Surrogate-model predictions

Compound, Symmetry, System, Functional, Remark, Result
sapphire (Al2O3), -, I_O-Mo_Al pair, ML-estimated HSE06, shallow levels aren't counted, location of ε(-1/-2) above the valence band edge 7.41 eV
zinc-blende InP, F-43m, F on P's site next to N on P's site, estimated HSE06, shallow levels aren't counted, energy of the +1/0 transition above the valence band top 0.94 eV
bixbyite Y2O3, -, vacancy-mediated S_O (V_O partner) with charge 0, surrogate HSE06, -, migration energy 2.52 eV
SiC, F-43m, "calcium migration by the interstitial mechanism, 3C, charge +2", ML-predicted HSE06, -, activation energy for migration 2.29 eV
silicon, -, single Ru atom replacing Si immediately neighbouring C at an interstitial site, ML-HSE06, shallow levels aren't counted, transition level above valence band (+1/0) 0.63 eV
alpha-quartz GeO2, -, Zn at a site normally held by Ge and a vacancy on the Ge sublattice side by side, surrogate HSE06, -, energy released by the reaction Zn_Ge(0) + v_Ge(0) → Zn_Ge–v_Ge(0) 2.31 eV
wurtzite GaN, P63mc, complex of Ag replacing a Ga atom and Si substituting for Ga, ML-predicted HSE06, shallow levels aren't counted, 0/-1 thermodynamic level below the CBM 1.95 eV
β-Ga2O3, -, complex of a Sb_Ga substitution and interstitial Cr, ML-HSE06, shallow levels aren't counted, E(+5/+4) − E_VBM 0.85 eV